Rough figures, taken from calculations and perturbed at random

At the approximate HSE06 level, substitutional sulfur on the arsenic sublattice next to substitutional tellurium on the arsenic sublattice in CuAu-I ordered InGaAs2 in P-4m2 (an ordered alloy) shows a binding energy when E_F lies at mid-gap of 0.08 eV.
According to approximate HSE06, the 1NN complex of the V_Te defect with Al at a site normally held by Zn in zinc-blende ZnTe (remark: Al_Zn–v_Te can rearrange into a lower defect; v_Te can rearrange into a lower defect) has a complex binding energy with E_F at mid-gap of 0 eV.
At the approximate HSE06 level, a nearest-neighbor pair of substitutional Zr on the Hf sublattice and a F_O substitution in monoclinic HfO2 in P21/c shows a binding energy at E_F = the host's own trapped hole's level of 0.11 eV.
According to approximate HSE06, the Zn-on-Ga substitution paired with the Si_Ga substitutional defect at nearest-neighbour distance in wurtzite GaN has a binding energy (positive if they attract) (between neutral defects) of 3.17 eV.
According to approximate HSE06, oxygen on the phosphorus site next to a tellurium atom occupying a phosphorus site in cubic GaP (remark: the host may rearrange around O_P–Te_P(0)) has a binding energy at E_F = mid-gap of 0.38 eV.
At the approximate HSE06 level, S on O's site next to S on O's site in α-quartz SiO2 shows a binding energy of the pair in charge state +2 of 0.37 eV.
According to approximate HSE06, a vacancy on the Zn sublattice and the Sn-on-Ga substitution on neighbouring sites in crystalline InGaZnO4, with Ga and Zn ordered in rows (remark: the host may rearrange around Sn_Ga–v_Zn(+2); a lower state of Sn_Ga–v_Zn(+2) may be missing; the host may rearrange around v_Zn(+1); a lower state of v_Zn(+1) may be missing) has a binding energy (positive if they attract) (Fermi level at the valence band's top) of 0.06 eV.
At the approximate HSE06 level, C occupying one Si site as a nearest neighbour of the B-on-Si substitution in 4H-SiC shows a pair binding energy (B_Si(0) + C_Si(0) → B_Si–C_Si(0)) of 0.54 eV.